Surrogate-model predictions for real and hypothetical materials (not first-principles results).

Cs2Ni2US4 in C2/m
functional: ML-HSE06
predicted band gap with SOC: 0.98 eV

ZrS2 in P-3m1, substitutional Pt impurity at the S site (Pt_S), at the allowed chemical potentials that minimize its formation energy
functional: ML-r²SCAN+rVV10 with HSE06 band edges
remark: further charges may be stable
charge-state +1 formation energy (EF at the VB maximum): 1.22 eV

W7CS16 in Cm
functional: ML-HSE06
predicted lowest direct bandgap: 1.54 eV

Nb2In8Ge2TeO4 in Cmc2_1
functional: ML-r²SCAN
elastic anisotropy index Aᵁ: 1.46

LiNdTa8Zn2Ge3 in P-3m1
functional: ML-r²SCAN
elastic stiffness constant C44: 62.2 GPa

Y3HgTe2 in Immm
functional: ML-r²SCAN+rVV10
volume per atom: 28.4 A^3/atom

K3Ba2PaSe6 in C2/m
functional: ML-HSE06
predicted lowest direct bandgap: 2.94 eV

AlVCo6Sb2Ru6 in P4/mmm
functional: ML-r²SCAN
reflectance (λ = 450 nm): 59.5 %

Al(111) in contact with Mo2C(101)
functional: ML-r²SCAN+rVV10
interfacial distance: 1.71 angstrom

UV2Au2O11 in I4/mmm, at a temperature of 300 K
functional: ML-r²SCAN+rVV10
κph with boundary scattering for 100 nm grains: 2.21 W/m·K

Pt3Sn(111) on Y2SiO5(001) (X2 oxyorthosilicate structure)
functional: ML-r²SCAN+rVV10
remark: this method failed a lab check
contact angle θ: 111 degrees

Ca2Ni3PdP4 in P-4m2
functional: ML-r²SCAN
free-carrier plasma energy without interband screening: 3.95 eV

BaYNiGe in P6_3/mmc
functional: ML-r²SCAN
visible light transmission (VLT) through a 10 nm film: 37.7 %

RbSmS2 in R-3m
functional: ML-r²SCAN+rVV10
lattice vibrational free energy at 600 K: -173 meV per atom

In6Ni5Ir7O30 in Im-3m
functional: ML-r²SCAN+U
volume per atom: 11.1 A^3/atom

Ni4Zn3Al in I4/mmm
functional: ML-r²SCAN
energy by which FM order is favored over the best competing order: 2 meV per magnetic atom